Estimated by a model fitted to DFT

With ML-r2SCAN+rVV10, we obtain for hexagonal Nb$_{3}$S$_{4}$(10-10) on a tetragonal Ta$_{3}$B$_{2}$(100) substrate a separation work of 3.5 J m⁻². With ML-r2SCAN+rVV10, we obtain for Fddd TiGe2(111) on Cmcm SrSn(001) a separation work of 1.21 J m⁻². Calculations on MAX-phase Ti$_{2}$AlN(0001) on a hexagonal AlN(10-10) substrate with ML-r2SCAN+rVV10 (remark: this method failed a lab check: work of separation) yield a separation work of 3.62 J m⁻². Calculations on cubic SnF$_{3}$(110) on a rhombohedral Sr$_{2}$NI(10-14) substrate with ML-r2SCAN+rVV10 yield a separation work of 0.78 J m⁻². Calculations on fergusonite GdNbO$_{4}$(110) on a hexagonal AlN(10-10) substrate with ML-r2SCAN+rVV10 yield a separation work of 1.93 J m⁻². With ML-r2SCAN+rVV10, we obtain for β-Mn-type Mo$_{3}$Al$_{2}$C(100) on a cubic ErSb(100) substrate a separation work of 2.29 J m⁻². Calculations on Fm-3m Pt(110) on Im-3m W(100) with ML-r2SCAN+rVV10 yield a separation work of 6.28 J m⁻². With ML-r2SCAN+rVV10, we obtain for hexagonal TiB$_{2}$(10-11) on a hexagonal ZnO(0001)A substrate (remark: this method failed a lab check: work of separation) a separation work of 2.55 J m⁻². Calculations on monoclinic Ni$_{3}$Sn$_{4}$(100) on a tetragonal Sr$_{3}$Ti$_{2}$O$_{7}$(001) substrate with ML-r2SCAN+rVV10 (remark: this method failed a lab check: work of separation) yield a separation work of 1.52 J m⁻². With ML-r2SCAN+rVV10, we obtain for tetragonal NbP(001) on an antiperovskite Sr$_{3}$BiN(100) substrate (remark: this method failed a lab check: work of separation) a separation work of 1.71 J m⁻². Calculations on cubic Fe$_{4}$N(111) on a cubic TaIr$_{3}$(111) substrate with ML-r2SCAN+rVV10 yield a separation work of 5.34 J m⁻². Calculations on hexagonal Hf(10-11) on a bcc V(110) substrate with ML-r2SCAN+rVV10 yield a separation work of 4.16 J m⁻².